crystal	symmetry	case	method	IP [eV]
KSc3O5	P-6m2	(0001) surface, from the bulk band edges	ML-DFT-r2SCAN	1.93
Ba₃Sc₂IrO₉ (001) surface	Immm	from the bulk band edges	ML-DFT-r2SCAN	3.59
Ag2CuO2	Immm	(013) surface, from the bulk band edges	ML-DFT-r2SCAN	5.33
CaAuScS₃ (110) surface	Cmcm	from the bulk band edges	ML-DFT-HSE06	5.49